Output of a DFT surrogate (not first-principles results):

Calculations on bilayer OsPtTe4 with ML-r2SCAN+rVV10 (remark: this method failed a lab check) yield a work of adhesion of 0.564 J/m². Calculations on the Hf₅Sn₃–β-Ga₂O₃ (100) interface with ML-r2SCAN with HSE06 band edges (remark: this method failed a lab check) yield an n-type barrier height of 0.12 eV. With ML-r2SCAN+rVV10 with HSE06 band edges, we obtain for monolayer MoTe2 on Ti3C2Cl2 (remark: this method failed a lab check) an n-type barrier height of 0.88 eV. With ML-r2SCAN, we obtain for a neutral manganese vacancy defect (Vac_Mn) in MnCoIn₂ in R-3m, No. 166 (Mn-rich) an E_f of 0.20 eV. Calculations on the cobalt (0001)–1L-ZrS₃ interface with ML-r2SCAN+rVV10 yield an ideal work of separation (unrelaxed) of 2.44 J/m². With ML-r2SCAN, we obtain for a crystalline HfSc/a-Al₂O₃ stack (remark: a learned potential made the glass; this method failed a lab check) an EWF of 3.43 eV. With ML-r2SCAN, we obtain for TbBiO₃ in R-3c, No. 167 a shear modulus of 44.3 GPa. With ML-r2SCAN, we obtain for a neutral zinc vacancy defect (Vac_Zn) in ZrTiBiZn in P6₃mc, No. 186 (Zn-rich) an E_f of 1.28 eV.